Machine-learning estimates, not calculations

We ran surrogate r²SCAN+rVV10 on I4/m Zr5Te4(100) on Pm-3m LuMg(110) and found that its W_sep is 1.4 J/m^2.
When barium titanate (010) (Amm2)/gallium(III) selenide (010) (Cc) is calculated with surrogate r²SCAN+rVV10, the W_sep is 1.08 J/m^2.